Crystal  Space group  Theory  Predicted VBM–CBM gap [eV]
Cu1 Ge3 P3  Pmc21  ML-G0W0 with spin-orbit coupling  0.95
C10H6Ba2O10  C2/c  ML-HSE06  4.83